# Output of a DFT surrogate for possibly hypothetical materials (not simulated directly)

ML-r2SCAN predicts that Pt3Os6Pa3Np in #221 has an intraband plasma frequency of 3.57 eV.
ML-r2SCAN gives Ca2As5Al3 in Ibam an intraband plasma frequency of 3.19 eV.
ML-r2SCAN gives Pt3PdCaB in #191 an intraband plasma frequency of 4.30 eV.
ML-r2SCAN predicts that Ni5As6P4Au10 in #139 has an intraband plasma frequency of 4.06 eV.
ML-r2SCAN gives Ni6BaAs2 in #123 an intraband plasma frequency of 3.20 eV.
ML-r2SCAN gives SrYSi4Ag3Ge in #6 an intraband plasma frequency of 3.29 eV.
ML-r2SCAN predicts that Ta7CuIn2 in P4/mmm has an intraband plasma frequency of 3.84 eV.
ML-r2SCAN predicts that AgIrY2 in #123 has an intraband plasma frequency of 5.20 eV.
ML-r2SCAN gives SbCoIr2 in P4/nmm an intraband plasma frequency of 4.32 eV.
ML-r2SCAN predicts that Sc2Cu4Ni15Mo3Rh4 in P-3m1 has an intraband plasma frequency of 2.51 eV.
ML-r2SCAN gives Sc7In5 in #26 an intraband plasma frequency of 1.93 eV.
ML-r2SCAN predicts that Zn2Pt9Pd in #8 has an intraband plasma frequency of 4.05 eV.
ML-r2SCAN gives Al2Ni9Mo in #123 an intraband plasma frequency of 2.14 eV.
ML-r2SCAN predicts that Cu2ZnNb15Sr6 in #15 has an intraband plasma frequency of 2.21 eV.
ML-r2SCAN gives Ir6LaCa5 in #71 an intraband plasma frequency of 5.41 eV.
ML-r2SCAN predicts that Rh3LaAs2 in #12 has an intraband plasma frequency of 2.01 eV.